Surrogate-model predictions

formula & functional & remark & work of separation [J/m²] \\
\hline
cubic YN(100) grown on orthorhombic RuGa$_2$(001) & ML-predicted r²SCAN+rVV10 & - & 1.6 \\
Bi(0001) in contact with VC(110) (rock salt type) & ML-predicted r²SCAN+rVV10 & this method has passed no lab check, and failed one on pairs that react & 1.4 \\
P63mc CdSe(10-10) on I-42d CaGeN2(100) & ML-predicted r²SCAN+rVV10 & - & 1.1 \\
cubic PdCu$_3$(110) grown on cubic Tm$_2$O$_3$(110) & ML-predicted r²SCAN+rVV10 & this method failed a lab check: work of separation & 1.9 \\
orthorhombic Pd$_3$Te$_2$(110) grown on orthorhombic InS(010) & ML-predicted r²SCAN+rVV10 & this method failed a lab check: work of separation & 0.9 \\
TiN(001) in contact with CaTiO$_3$(100) (orthorhombic perovskite type) & ML-predicted r²SCAN+rVV10 & this method failed a lab check: a work of adhesion's change between two substrates & 1.3 \\
monoclinic BaTi$_2$O$_5$(10-1) grown on rhombohedral RbYS$_2$(10-14) & ML-predicted r²SCAN+rVV10 & - & 1.2 \\
P63/mmc Zr(0001) on F-43m ZnSe(110) & ML-predicted r²SCAN+rVV10 & this method failed a lab check: work of separation & 2.3 \\
Bi(0001) in contact with HfO$_2$(−111) (baddeleyite structure) & ML-predicted r²SCAN+rVV10 & this method failed a lab check: a work of adhesion's change between two substrates & 0.4 \\
Ba(110) on NbSi2(11−21) (C40 structure) & ML-predicted r²SCAN+rVV10 & this method has passed no lab check, and failed one on pairs that react & 1.8 \\
rhombohedral KLuS$_2$(10-14) grown on hexagonal BaAgP(11-20) & ML-predicted r²SCAN+rVV10 & - & 0.7 \\
rhombohedral GaF$_3$(0001) grown on trigonal CaMg$_2$Sb$_2$(0001) & ML-predicted r²SCAN+rVV10 & - & 2.2 \\
P4/mmm NbIr(110) on P-4m2 CdZnTe2(001) [zincblende (100)] & ML-predicted r²SCAN+rVV10 & this method failed a lab check: work of separation & 2 \\
tetragonal Ir$_3$Si(101) grown on cubic HoTl(111) & ML-predicted r²SCAN+rVV10 & - & 3.8 \\
cubic NiAl(110) grown on bcc Nb(111) & ML-predicted r²SCAN+rVV10 & - & 3.6 \\
cubic LaRu$_2$(110) grown on rhombohedral Cs$_2$O(10-14) & ML-predicted r²SCAN+rVV10 & this method failed a lab check: work of separation & 1.6 \\
trigonal SiTe$_2$(01-11) grown on tetragonal MnAl(001) & ML-predicted r²SCAN+rVV10 & - & 2.5 \\
P-6m2 InSe(0001) on I4/mmm Bi2O2Se(112) & ML-predicted r²SCAN+rVV10 & - & 0.3 \\
monoclinic HfTe$_3$(001) grown on bcc Cs(100) & ML-predicted r²SCAN+rVV10 & - & 1 \\
Pt(111) in contact with K-terminated KMgF$_3$(001) (cubic perovskite type) & ML-predicted r²SCAN+rVV10 & this method failed a lab check: a work of adhesion's change between two substrates & 0.4 \\
c-BN(100) grown on β-NaN$_3$(01-12) & ML-predicted r²SCAN+rVV10 & - & 1.2 \\
orthorhombic LaYO$_3$(001) grown on monoclinic BaBiO$_3$(111) & ML-predicted r²SCAN+rVV10 & - & 1.8 \\
rock-salt GdSb(100) grown on cubic Mo$_3$Ga(100) & ML-predicted r²SCAN+rVV10 & - & 2.8 \\
cubic PbSe(111) grown on hexagonal MoSe$_2$(0001) & ML-predicted r²SCAN+rVV10 & - & 0.3 \\
fcc Al(100) grown on hcp Er(0001) & ML-predicted r²SCAN+rVV10 & - & 2.7 \\
P-3m1 BaMg2As2(10-11) on P63mc GaN(10-10) & ML-predicted r²SCAN+rVV10 & - & 1 \\
Os(0001) in contact with Y$_2$SiO$_5$(−111) (X2 oxyorthosilicate type) & ML-predicted r²SCAN+rVV10 & this method failed a lab check: a work of adhesion's change between two substrates & 1.3 \\
hexagonal La(0001) grown on orthorhombic SrV$_2$O$_6$(001) & ML-predicted r²SCAN+rVV10 & this method failed a lab check: work of separation & 2.2 \\
TiAl(101) in contact with Ta$_2$Si(101) (CuAl2 type) & ML-predicted r²SCAN+rVV10 & this method has passed no lab check, and failed one on pairs that react & 3.7 \\
α-V$_2$C(110) grown on cubic Mo$_3$Ga(110) & ML-predicted r²SCAN+rVV10 & - & 6.5 \\
I-42d CuGaSe2(110) on P-4m2 InGaSb2(100) [zincblende (110)] & ML-predicted r²SCAN+rVV10 & - & 0.5 \\
marcasite-type NiSb$_2$(010) grown on rhombohedral KYS$_2$(0001) & ML-predicted r²SCAN+rVV10 & this method failed a lab check: work of separation & 0.3 \\